Calculated results with some random noise added

According to approximate HSE, Ga migration by the interstitial mechanism in SiC (P63mc) (4H, charge +3) has a 2D migration barrier in the (0 0 1) plane of 2.13 eV.

At the approximate HSE level, a H–C defect pair (H_i–C_N) in hexagonal BN (remark: C_N–H_i(-2) is lower with its parts further apart) shows a (0/2−) defect level above the top of the valence band of 4.87 eV.

According to approximate HSE, an O–O defect pair (O_i–O_i) in orthorhombic HfO2 (Pca21) (remark: O_i–O_i(-4) may not be converged) has a complex binding energy (isolated defects minus complex) for Fermi level in the middle of the gap of 0.29 eV.

According to approximate r²SCAN, Cl interstitial migration in diamond-cubic Si (singly positive) (remark: The program warned of excitonic_instability at the lowest form or on the highest hop, so an electronic state may not be the lowest; At the highest saddle the closed shell isn't the lowest electronic state) has a three-dimensional migration energy of 1.86 eV.